Within ML-r2SCAN meta-GGA, CaLa3 (R-3m, No. 166) is found to have an interband ε2 (3 eV) of 6.3.
Within ML-r2SCAN meta-GGA, PdPtAg4 (Pbam, No. 55) is found to have an interband ε2 (3 eV) of 9.
ZrIrCuV (P-3, No. 147) was studied in ML-r2SCAN meta-GGA, where its interband ε2 (3 eV) equals 17.
ZrLu2GaB8 (P6/mmm, No. 191) was studied in ML-r2SCAN meta-GGA, where its interband ε2 (3 eV) equals 12.
Within ML-r2SCAN meta-GGA, LaAl12 (I4/mmm, No. 139) is found to have an interband ε2 (3 eV) of 11.
Within ML-r2SCAN meta-GGA, Th5Sn7Pd2Pt14Au7 (P-6m2, No. 187) is found to have an interband ε2 (3 eV) of 13.
Within ML-r2SCAN meta-GGA, V6PtRh (Pm-3, No. 200) is found to have an interband ε2 (3 eV) of 18.
ScCu8P2 (C2/m, No. 12) was studied in ML-r2SCAN meta-GGA, where its interband ε2 (3 eV) equals 13.